Estimates only: a machine-learned model predicted what each named method would give, and no value below is a calculation or measurement. Some random noise has been added.

Entry for a single Be atom replacing Sn as a nearest neighbour of the Sn monovacancy in SnO2 (P42/mnm): estimated HSE06 pairing energy (isolated neutral defects minus neutral pair, positive if bound) = 1.9 eV.
We consider the nearest-neighbour configuration of the V_F defect and Ag on the Ca sublattice in fluorite CaF2, for which the estimated HSE06 complex binding energy (sum of the two neutral formation energies minus that of the neutral pair) is 4.69 eV.
Method: estimated HSE06; property: association energy (energy released on pairing, with all species neutral); structure: the first-neighbour pair formed by substitutional In on the La site and the Al vacancy in LaAlO3 (R-3c); value: 0.2 eV.
The binding energy (drop in energy from two distant neutral defects to one neutral pair) obtained with estimated HSE06 for the Ni-on-Ca substitution and Ru occupying one Ca site in adjacent positions in the CaF2 lattice is 1.3 eV.
The estimated HSE06 value of the neutral-pair binding energy (positive when the pair is more stable than its separate neutral parts) for Hf at a site normally held by B paired with a single B vacancy at nearest-neighbour distance in BAs (F-43m) is about 3.5 eV.
Within the estimated HSE06 approximation, the defect binding energy (pair and separate parts all uncharged, positive means bound) for the Cr_i defect in the first coordination shell of one Cu atom in place of a host Zn atom in ZnO (P63mc) takes the value 3.4 eV.
Estimated HSE06 predicts the neutral-pair binding energy (positive when the pair is more stable than its separate neutral parts) for a single W atom replacing Al next to Mo occupying one Al site in AlAs (F-43m) to be 0.3 eV.
For the pair binding energy (neutral charge states, negative if unbound) of a single Sb atom replacing O in the first coordination shell of Sb substituting for O in litharge-type SnO, estimated HSE06 yields 0.5 eV.
With the estimated HSE06 functional, the binding energy (separated minus paired, all defects neutral) for Ge occupying one Sn site immediately neighbouring Al at a site normally held by Sn in SnO2 works out to about 0.28 eV.
Method: estimated HSE06; property: binding energy (cost of moving the two defects far apart, all species neutral); structure: a single W interstitial directly beside Cl on the O sublattice in hexagonal La2O3; value: 0.4 eV.
Entry for vanadium at an interstitial site as a nearest neighbour of a single Nb interstitial in zinc-blende GaSb: estimated HSE06 neutral binding energy (referenced to the two isolated neutral defects, positive if pairing is favoured) = 1.8 eV.
If estimated HSE06 is used for the Ti_i defect directly beside an extra Au atom between lattice sites in zinc-blende AlAs (remark: all defects neutral), the resulting defect-pair binding energy is 1.57 eV.
If estimated HSE06 is used for the nearest-neighbour pair of a single Cr atom replacing Zn and a vacant Zn site in wurtzite ZnO, the resulting neutral binding energy (referenced to the two isolated neutral defects, positive if pairing is favoured) is 3.6 eV.
Applied to a single Cl atom replacing O adjacent to the Y-on-Mg substitution in MgO (Fm-3m), estimated HSE06 gives the pair binding energy (neutral charge states, negative if unbound) as 0.07 eV.
The entry for the Fe_i defect and C at a site normally held by Hf side by side in hafnon, HfSiO4 records the estimated HSE06 defect binding energy (pair and separate parts all uncharged, positive means bound) as about 4.4 eV.
System: interstitial O as a nearest neighbour of one S atom in place of a host As atom in AlAs; functional: estimated HSE06; complex binding energy (sum of the two neutral formation energies minus that of the neutral pair): 1.82 eV.
For a system consisting of substitutional B on the Si site directly beside the Cu_i defect in SiO2, the estimated HSE06 pair binding energy (energy of the isolated neutral defects minus that of the neutral pair) is 6.0 eV.
Based on estimated HSE06, the neutral binding energy (referenced to the two isolated neutral defects, positive if pairing is favoured) for one S atom in an interstitial position in the first coordination shell of the Mn_i defect in BN (P63/mmc) is estimated at about 2.85 eV.
